Estimates, from a fitted model

Columns: ML-estimated band-gap energy [electronvolts]; ML-estimated volume per atom [Å³]; ML-estimated shear modulus μ [gigapascals]; ML-estimated bulk modulus [GPa]; ML-estimated hardness H [gigapascals]
KNdGeS₄: 3.2 25.9 14.8 26.6 2.18
LiCu₃Ti₀.₉Zr₀.₁S₄: 2.2 18.42 24.6 56 3.51
InSb₀.₀₃As₀.₉₇: 0.37 28.0 28.5 58 3.72
Sr₂PbSe₄: 1.2 29.4 18.5 38.5 1.45
Ba₀.₆Mg₂.₄O₅₀C₈: 4.4 15.28 8.5 14.2 1.61
Na₂Hg(SnS₃)₂: 2.6 26.0 10.3 22.7 1.20
K₂Yb₄O₇: 4.1 14.96 51 100 6.5
La₁.₁Bi₀.₉S₃: 1.0 24.6 29.6 60 1.69
Rb₂BaSb₂Se₁₁: 1.7 31.3 10.2 17.2 1.00
Cs₁.₃Rb₀.₇AgBiI₂Br₄: 2.2 38.3 7.9 18.9 0.71
Ca₉In₂Si₄Cl₈: 1.1 26.0 21.1 36.1 2.23
KMg4Sb3: 1.0 30.0 11.7 26.1 1.67
Eu2FeGe2S6O: 2.0 22.5 23.0 50 2.82
KCl₀.₂₅I₀.₇₅: 6.2 40.7 6.5 13.5 0.088
Yb₂Zn₀.₀₂Cd₀.₉₈S₄: 2.4 24.3 22.9 72 2.84
NaCd0.1Cu1.9O2 (Pnma): 2.1 12.64 26.0 72 3.19